amorphous Te60Al40 oxide by ML-r²SCAN (remark: a learned potential made the glass) -> ε_s 13.4
amorphous YSrON (39.4 at.% Y, 3.9 at.% Sr, 44.2 at.% O and 12.5 at.% N) by ML-r²SCAN (remark: a learned potential made the glass) -> ε_s 19.2
amorphous ZrAlON (34 at.% Zr, 7.5 at.% Al, 17 at.% O and 41.5 at.% N) by ML-r²SCAN (remark: a learned potential made the glass) -> ε_s 27.2
amorphous gallium silicon tin oxide (Si/(Ga+Si+Sn) = 0.32, Sn/(Ga+Si+Sn) = 0.29) by ML-r²SCAN (remark: a learned potential made the glass) -> ε_s 9.3
amorphous Si65Hf35 oxynitride with 60% N by ML-r²SCAN (remark: a learned potential made the glass) -> ε_s 12.0
amorphous tungsten zirconium oxide (Zr/(W+Zr) = 0.29) by ML-r²SCAN (remark: a learned potential made the glass) -> ε_s 12.0
amorphous Si44B40Mg16 oxide by ML-r²SCAN (remark: a learned potential made the glass) -> ε_s 4.52
amorphous HfScON (23 at.% Hf, 17.3 at.% Sc, 35.2 at.% O and 24.5 at.% N) by ML-r²SCAN (remark: a learned potential made the glass) -> ε_s 23.9